Machine-learning estimates, not calculations

With estimated r2SCAN+rVV10, we obtain for Hf(10-11) [P6$_3$/mmc] on NbP(001) [I4$_1$md] a work of separation (WoS) of 4.32 J/m2.
Calculations on P63/mmc Nb4AlC3(0001) on P21/c Co2Al9(101) with estimated r2SCAN+rVV10 yield a work of separation (WoS) of 4.17 J/m2.
With estimated r2SCAN+rVV10, we obtain for P4/mmm TiAl(101) on I4/mcm Mo5Si3(101) a work of separation (WoS) of 4.04 J/m2.
Calculations on Cmcm Fe3Al2Si4(010) on Pnma YScO3(110) with estimated r2SCAN+rVV10 (remark: this method failed a lab check: work of separation) yield a work of separation (WoS) of 1.85 J/m2.
With estimated r2SCAN+rVV10, we obtain for R-3m RbLaS2(0001) on P42/mnm SnO2(101) a work of separation (WoS) of 0.39 J/m2.
Calculations on P6/mmm LaGa2(0001) on P212121 KAs(010) with estimated r2SCAN+rVV10 (remark: this method failed a lab check: work of separation) yield a work of separation (WoS) of 0.61 J/m2.
With estimated r2SCAN+rVV10, we obtain for ScB$_{12}$(100) [Fm-3m] on Ta$_2$C(0001) [P-3m1] a work of separation (WoS) of 4.92 J/m2.
Calculations on NdS(100) [Fm-3m] on RbN$_3$(112) [I4/mcm] with estimated r2SCAN+rVV10 (remark: this method failed a lab check: work of separation) yield a work of separation (WoS) of 0.67 J/m2.
With estimated r2SCAN+rVV10, we obtain for Cd(0001) [P6$_3$/mmc] on CaCO$_3$(10-11) [R-3c] (remark: this method failed a lab check: work of separation) a work of separation (WoS) of 0.4 J/m2.
Calculations on MoO$_2$(101) [P4$_2$/mnm] on Cu(111) [Fm-3m] with estimated r2SCAN+rVV10 yield a work of separation (WoS) of 1.75 J/m2.
With estimated r2SCAN+rVV10, we obtain for NbB$_2$(0001) [P6/mmm] on AlP(110) [F-43m] (remark: this method failed a lab check: work of separation) a work of separation (WoS) of 3.09 J/m2.
Calculations on MgSb$_2$O$_6$(100) [P4$_2$/mnm] on AgInO$_2$(01-12) [R-3m] with estimated r2SCAN+rVV10 yield a work of separation (WoS) of 0.99 J/m2.
Calculations on Al(111)/B-terminated rhenium diboride-type ReB$_2$(0001) with estimated r2SCAN+rVV10 (remark: this method has passed no lab check, and failed one on pairs that react) yield an interfacial cleavage energy of 1.96 J/m2.
Calculations on SrO$_2$(001) [I4/mmm] on C(111) [Fd-3m] with estimated r2SCAN+rVV10 yield a work of separation (WoS) of 0.71 J/m2.
Calculations on P-421m BaTe3(100) on P-3m1 Ag2BaS2(10-11) with estimated r2SCAN+rVV10 yield a work of separation (WoS) of 0.45 J/m2.
With estimated r2SCAN+rVV10, we obtain for Nb$_5$B$_6$(010) [Cmmm] on Rb$_2$SnCl$_6$(100) [Fm-3m] (remark: this method failed a lab check: work of separation) a work of separation (WoS) of 0.51 J/m2.
Calculations on CuAu(101) [P4/mmm] on GeTe(11-20) [R3m] with estimated r2SCAN+rVV10 (remark: this method failed a lab check: work of separation) yield a work of separation (WoS) of 1.39 J/m2.
With estimated r2SCAN+rVV10, we obtain for TiIr$_3$(100) [Pm-3m] on Nb(110) [Im-3m] a work of separation (WoS) of 5.97 J/m2.
Calculations on NiSi$_2$(111) [Fm-3m] on Zr$_2$Si(101) [I4/mcm] with estimated r2SCAN+rVV10 yield a work of separation (WoS) of 3.35 J/m2.
Calculations on BiInO$_3$(010) [Pna2$_1$] on RbAu(110) [Pm-3m] with estimated r2SCAN+rVV10 yield a work of separation (WoS) of 0.83 J/m2.
Calculations on Bi$_2$Te$_3$(0001) [R-3m] on Mg$_4$Nb$_2$O$_9$(0001) [P-3c1] with estimated r2SCAN+rVV10 yield a work of separation (WoS) of 0.38 J/m2.
With estimated r2SCAN+rVV10, we obtain for Fm-3m Cu(100) on P-6m2 NbN(10-12) a work of separation (WoS) of 3.36 J/m2.
Calculations on Ni(110) [Fm-3m] on ZrB$_{12}$(110) [Fm-3m] with estimated r2SCAN+rVV10 yield a work of separation (WoS) of 4.7 J/m2.
Calculations on Zr$_9$S$_2$(001) [I4$_1$/amd] on Mo$_3$Si(100) [Pm-3n] with estimated r2SCAN+rVV10 yield a work of separation (WoS) of 4.55 J/m2.